Machine-learning estimates, not calculations

When C migration by the vacancy mechanism in ZnSe (space group F-43m) (zinc-blende, on Se's site, paired with a vacancy of Se, charge +2) is calculated with ML-r²SCAN, the migration barrier is 1.68 eV. When the Lu–vacancy pair moving on the Ti sublattice in titanium nitride (space group No. 225) (rock-salt) is calculated with ML-r²SCAN, the migration barrier is 4.29 eV. When the As–vacancy pair moving on the O sublattice in zirconia (space group No. 14) (monoclinic, q=-1) is calculated with ML-predicted r²SCAN, the migration barrier is 2.9 eV. When Pd diffusing interstitially in lithium tantalate (space group No. 161) (rhombohedral, q=+2) is calculated with estimated r²SCAN, the migration barrier is 1.84 eV. We ran surrogate r²SCAN on Ti diffusing interstitially in silicon carbide (space group No. 216) (3C, q=0) and found that its migration barrier is 2.32 eV. When Si diffusing interstitially in strontium titanate (space group No. 140) (tetragonal, q=+2) is calculated with estimated HSE, the migration barrier is 1.17 eV. When O diffusing interstitially in carbon (space group No. 227) (diamond-cubic, q=-2) is calculated with ML-predicted r²SCAN, the migration barrier is 2.37 eV. We ran surrogate r²SCAN on Ge diffusing interstitially in disilicon dinitride oxide (space group No. 36) (orthorhombic, q=-2) and found that its migration barrier is 1.03 eV. When the F–vacancy pair moving on the O sublattice in titanium dioxide (space group No. 141) (anatase, q=+1) is calculated with estimated r²SCAN, the migration barrier is 2.39 eV. We ran surrogate r²SCAN on Mg diffusing interstitially in tin monoxide (space group No. 129) (tetragonal, q=+2) and found that its migration barrier is 0.64 eV. When Mo migration by the interstitial mechanism in InP (space group F-43m) (zinc-blende, charge +1) is calculated with ML-predicted r²SCAN, the migration barrier is 1.01 eV. When Te migration by the interstitial mechanism in CaF2 (space group Fm-3m) (fluorite-type, charge -2) is calculated with ML-predicted r²SCAN, the migration barrier is 1.36 eV.